ML-r2SCAN+rVV10 with HSE06 band edges gives a film of niobium triselenide (001) on arsenic telluride (001) (remark: this method failed a lab check) an n-type barrier height of 0.4 eV. ML-HSE06 gives the (10-10) surface of H9C12SO2 in P63/m, #176 (from the bulk band edges) an E_vac − E_VBM of 5.3 eV. an ML model of a dielectric-dependent hybrid + spin-orbit coupling predicts that Ba0.5Pb0.5Sn0.5Ti0.5O3/lanthanum scandate grown on SrTiO3(001) (remark: this method failed a lab check) has a conduction band offset (LaScO3 relative to Ba0.5Pb0.5Sn0.5Ti0.5O3) of 1.9 eV. ML-r2SCAN with HSE06 band edges predicts that vanadium monoboride on a Ga2AsP(001) substrate (remark: this method failed a lab check) has an n-type barrier height of 1.0 eV. ML-r2SCAN predicts that the (102) surface of YMo2N5 in P21/c, #14 has an E_vac − E_VBM of 5.6 eV. ML-r2SCAN predicts that ZnAl2As2S in Cmc21 (temperature: 300) has a directionally averaged lattice thermal conductivity κ_l at 300 K for a monoisotopic composition (Peierls–Boltzmann equation, r2SCAN) of 18 W/(m·K). ML-r2SCAN+rVV10 predicts that the thallium(0001)/platinum silicide (210) (MnP structure) interface (remark: this method failed a lab check) has a work of interfacial separation per unit area of 1.4 J m-2. ML-r2SCAN gives SrTe3O10 in P21/c, #14 a hole effective mass of 6 m_e. ML-r2SCAN with HSE06's shift gives bismuth lead titanium oxide glass (Pb/(Bi+Pb+Ti) = 0.27, Ti/(Bi+Pb+Ti) = 0.13) (remark: a learned potential made the glass; this method failed a lab check) an estimated Tauc gap of 3.0 eV. ML-r2SCAN predicts that the (100) surface of FeCo6Ru in Fm-3m has a specific surface energy of 2.6 J m-2. ML-r2SCAN gives SiSrTaON glass (20.1 at.% Si, 15.2 at.% Sr, 5.8 at.% Ta, 37.1 at.% O and 21.8 at.% N) (remark: a learned potential made the glass) a formation energy E_f of -2.4 eV/atom. ML-r2SCAN predicts that W-Ni-Mo glass (12 at.% Ni and 10 at.% Mo, balance W) (remark: a learned potential made the glass; the modulus is about 15% above a fully relaxed glass's) has a Young modulus of 214 GPa. ML-r2SCAN+rVV10 predicts that amorphous Hf84Ba16 oxide (remark: a learned potential made the glass) has a ΔE_f of -3.7 eV/atom. ML-r2SCAN predicts that Ni-Al glass (27 at.% Al, balance Ni) (remark: a learned potential made the glass) has a mass per unit volume of 7.4 g/cm³. ML-r2SCAN+rVV10 predicts that Fd-3m HfMo2(110) on F-43m HfPdSn(110) (remark: this method failed a lab check) has an interface separation energy of 3.9 J m-2. ML-HSE06 predicts that Al-La-O glass (cation ratio Al:La = 63:37) (remark: a learned potential made the glass) has an estimated E_g including tail states of 5.2 eV. ML-r2SCAN predicts that La in Pt at 750 K has a free energy of grain boundary segregation of -1.4 eV. ML-HSE06 predicts that the (100) surface of Ta4Ag3H9Se16 in P-43m, #215 (from the bulk band edges) has an E_vac − E_VBM of 5.6 eV. ML-PBEsol gives the (100) surface of HfPd2Ag3 in P4/mmm, #123 a specific surface energy of 1.5 J m-2. ML-r2SCAN predicts that a PbLa/a-ZrO2 stack (remark: a learned potential made the glass) has a W_sep (unrelaxed) of 2.8 J m-2. ML-HSE06 predicts that K2MgSiO4 in I-4, #82 has an ε_∞ of 2.4. ML-r2SCAN+rVV10 predicts that Te-Nb-Ge-Se glass (23 at.% Nb, 12 at.% Ge and 5 at.% Se, balance Te) (remark: a learned potential made the glass) has a Young modulus of 28 GPa. ML-r2SCAN with HSE06 band edges gives the F_O defect in Mg2HfO4 in C2/m, #12 (Δμ at the growth limit of lowest defect ΔH_f) (remark: further charges may be stable) a defect formation energy at mid-gap of -1.3 eV. ML-r2SCAN+rVV10 with HSE06 band edges predicts that Ca on Mo's site in MoSeS in P63mc (in the growth that favours it most) (remark: further charges may be stable) has a defect formation energy at mid-gap of 3.9 eV. ML-r2SCAN predicts that YF3 in Pnma, #62 (remark: without LO-TO splitting) has a highest phonon wavenumber at q = 0 (without LO–TO splitting) of 491 cm-1. ML-r2SCAN predicts that Ag2ZnSiTe4 in I-4, #82 has an electronic contribution to the dielectric constant from r2SCAN of 9. ML-HSE06 predicts that K3DyV2O8 in Pmna, #53 (remark: 4f levels left out) has an estimated bandgap of 5.1 eV. ML-HSE06 predicts that the P_Ga defect in ordered In0.25Ga0.75P in P-43m, #215 (remark: further charges may be stable) has a trap level E_t − E_v (0/−) of 1.9 eV. ML-r2SCAN+rVV10 with HSE06 band edges predicts that a film of copper zinc germanium selenide (101) on ilmenite-type calcium stannate (10-14) has a valence band offset (Cu2ZnGeSe4 relative to CaSnO3) of 3.1 eV. ML-PBEsol predicts that EuRh3C in Pm-3m has a shear modulus G of 71 GPa. ML-r2SCAN predicts that the (130) surface of BaHfSiO5 in C2/c (from the bulk band edges) has an E_vac − E_VBM of 6.6 eV. ML-r2SCAN gives Ca3TiO5 in C2, #5 a hole effective mass of 3 m_e.